Estimates for ideal, clean interfaces

Compound	Functional	Remark	Interfacial work of separation [J/m^2]
Ti3Ge(110) on top of YbIn(100)	estimated r²SCAN+rVV10	-	2.37
VIr3(110) on top of TiC(100)	estimated r²SCAN+rVV10	-	3.62
I4/mcm Ir3Si(101) on P42/mnm MoO2(100)	estimated r²SCAN+rVV10	-	2.28
TiB2(10-11) on top of CsAu(110)	estimated r²SCAN+rVV10	this method failed a lab check: work of separation	1.07
Ru(0001) coating on MnP-type NiSi(210)	estimated r²SCAN+rVV10	this method has passed no lab check, and failed one on pairs that react	4.27
Nb3S4(11-20) on top of KBr(100)	estimated r²SCAN+rVV10	this method failed a lab check: work of separation	0.23
Ni(001) on N-ended MoN(11−20) (δ-MoN structure)	estimated r²SCAN+rVV10	this method has passed no lab check, and failed one on pairs that react	2.66
VB2(10-11) on top of cubic HfO2(110)	estimated r²SCAN+rVV10	this method failed a lab check: work of separation	1.4